Estimates, from a fitted model

Columns: ML-estimated modulus of elasticity [GPa]; ML-estimated thermal conductivity k [W m⁻¹ K⁻¹]
Ca2.82Er2.18Ge4: 103, 7.3
Si0.84Ge0.16: 147, 38.7
La0.5116Pr0.0104Mo0.453Pt2.025: 182, 10.6
cubic Ti0.4V0.6C [Fm-3m]: 480, 28.3
SrSm2Rh2O7: 180, 2.27
Ru0.93Ni0.07: 447, 65
Rh3Si4: 225, 19.6
Ta2AuC: 236, 23.9
PrTa2: 80, 9.2
Fe0.6Al1.4: 198, 6.7
Ti2GaTe2 [Cmmm]: 79, 2.22
SrNd2Rh2O7: 173, 2.36
AlCdCuSe3: 61, 1.42
Ti9Nd6C13H3N5: 234, 13.4
Fe0.959Si1.9Al0.1: 282, 11.9
In4Se2.91O0.09: 46.2, 0.75